Li3F8 (space group P21/c) was studied in ML-DFT-HSE06, where its electronic permittivity equals 2.42. YK2SbTe4 (space group P2/m) was studied in ML-DFT-r2SCAN, where its electronic permittivity by r2SCAN equals 8.5. Ca3ZrTi2N6 (space group P-42m) was studied in ML-DFT-HSE06, where its electronic permittivity equals 6.29. Within ML-r²SCANh, C9H14N3O10S3Tb (space group P-1) is found to have an electronic permittivity of 2.78. Within ML-DFT-r2SCAN, Bi2SrS4 (space group I4) is found to have an electronic permittivity by r2SCAN of 9.1. BiAuRb2 (space group Cmcm) was studied in ML-DFT-HSE06, where its electronic permittivity equals 7.13. Ag2Sc2HfS6 (space group P-31m) was studied in ML-HSEsol, where its electronic permittivity equals 7.46. Cd2MgSe2S (space group Cmc21) was studied in ML-DFT-r2SCAN, where its electronic permittivity by r2SCAN equals 5.22.